| Formula | Space group | Method | εs |
|---|---|---|---|
| TaV2TbO6 | R3 | ML-r2SCAN+U and HSE06 | 15.5 |
| SrSiP2 | I-42d | ML-r2SCAN meta-GGA | 17.4 |
| LiMgAsO4 | P31c | ML-r2SCAN meta-GGA | 5.94 |
| CsSnH | Pc | ML-r2SCAN meta-GGA | 10.6 |
| Ba3Al2As4 | C2/c | ML-r2SCAN meta-GGA | 18.2 |
| Zn7CdSi44Hg2P10 | P1 | ML-r2SCANh | 13.5 |
| BaCaAsO7 | P21/c | ML-r2SCAN meta-GGA | 10.0 |
| NiGaAlS4 | Imma | ML-r2SCAN and r2SCAN+rVV10 | 11.9 |